Estimates for ideal, clean interfaces

| Crystal | Method | Separation work [J m⁻²] |
|---|---|---|
| Nb3Au(100) (Pm-3n)/ZrTe3(001) (P2_1/m) | ML-estimated r2SCAN+rVV10 | 2.2 |